Estimates, from a fitted model

# ML-estimated Debye temperature [K]; ML-estimated hardness [HV]; ML-estimated thermal conductivity [W/(m K)]; ML-estimated polycrystalline shear modulus [GPa]; ML-estimated bulk modulus K [GPa]
HfCoAs is 374 726 6.3 94 176
NbAg3Te4 is 143 150 1.06 11.0 20.6
CaGe2Rh2 is 332 550 36.3 59 105
SmAs12Os4 is 347 800 3.29 81 147
NiSb3 is 239 430 21.3 39.8 88
BaSrMgP2 is 293 440 1.50 28.9 43.7
KRbGa2S4 is 235 160 1.73 14.4 29.3
PdP is 295 627 17.7 48.0 136
RhPb2O4 is 219 340 1.81 28.1 70